Machine-learning estimates, not calculations

1. MgO (Fm-3m), Li_Mg-Zn_Mg pair: estimated HSE06 (remark: shallow levels aren't counted) thermodynamic charge transition level (+1/0) from the valence band 0.42 eV
2. zinc-blende SiGe (F-43m), single Ni interstitial and a single Sn atom replacing Ge on neighbouring sites, an ordered alloy: estimated HSE06 (remark: shallow levels aren't counted) +1/0 thermodynamic level (from VBM) 0.1 eV
3. zinc-blende CdTe (F-43m), Al on Cd's site next to Ge on Cd's site: ML-estimated HSE06 (remark: shallow levels aren't counted) transition level above valence band (+3/+1) 0.57 eV
4. monoclinic ZrO2, nearest-neighbour pair of a single N atom replacing O and Se occupying one O site: ML-estimated HSE06 (remark: shallow levels aren't counted) transition level above valence band (+6/+5) 0.82 eV